Machine-learning estimates, not calculations

compound, symmetry, case, functional, remark, result
Si, -, F-Fe pair (F_i–Fe_i), estimated DFT-HSE06, shallow levels aren't counted, (2+/+) double donor level above the valence band 0.1 eV
tetragonal ZrO2, P42/nmc, "diffusion of Zr-site Sn via Zr vacancies, q = -4", surrogate DFT-r2SCAN, -, migration barrier 2.99 eV
theta-Al2O3, C2/m, Ti on Al's site next to interstitial Cu, surrogate DFT-HSE06, shallow levels aren't counted, (0/−) acceptor level above the valence band 6.43 eV
ordered Hf0.5Zr0.5O2, Pc, "Ag-In pair (Ag_Hf–In_Zr), an ordered alloy", ML-predicted DFT-HSE06, -, binding energy of the complex (isolated defects minus complex) for Ag_Hf^{0} + In_Zr^{0} → (Ag_Hf-In_Zr)^{0} 0.75 eV